According to ML-DFT (r2SCAN), Mn₃Ga₄NiRu₃ in #99 has a magnetic moment of 0.004 μ_B/atom.

At the ML-DFT (r2SCAN) level, Ti₂(SiN₂)₃ in #182 shows a magnetic moment of 0.012 μ_B/atom.